a ZrSi electrode on a-SiO2 was studied in ML-r²SCAN (remark: a learned potential made the glass), where its work of separation W_sep without relaxation equals 1.34 J/m².
Within ML-HSE06 + SOC, AlP/Ge on Zn0.9375Cd0.0625S(110) (remark: this method failed a lab check) is found to have an Ev(AlP) - Ev(Ge) of -2.00 eV.
Within ML-HSE06 + SOC, Cd0.5Mg0.5Se/In0.5Al0.1875Ga0.3125P on InP(110) (remark: this method failed a lab check) is found to have an Ev(Cd0.5Mg0.5Se) - Ev(In0.5Al0.1875Ga0.3125P) of -0.82 eV.
Ir3Zr on amorphous ZrO2 with 4.5 O/nm² between them was studied in ML-r²SCAN (remark: a learned potential made the glass), where its work of separation W_sep without relaxation equals 3.89 J/m².
Within ML-r²SCAN, Fe(GaH4)2 [P-4n2] is found to have an E_form of 0.08 eV/atom.
The (011) surface of ZrFeSb4 [P2/m] was studied in ML-BEEF-vdW, on RPBE's structures, where its E_ads of COOH (BEEF-vdW) equals -0.49 eV.
Within ML-r²SCAN, the a-SiO2/a-HfO2 heterostructure with a ternary oxide interlayer of 75 cation% Ca and 25 cation% Pr (remark: a learned potential made the glass; this method failed a lab check; the HfO2 is largely crystalline) is found to have a change in threshold voltage of -0.824 V.
La0.5Y0.5Al0.25In0.75O3/La0.5Y0.5Al0.25Sc0.75O3 on KTaO3(001) was studied in an ML model of a dielectric-dependent hybrid + SOC (remark: this method failed a lab check), where its Ec(La0.5Y0.5Al0.25Sc0.75O3) - Ec(La0.5Y0.5Al0.25In0.75O3) equals 1.01 eV.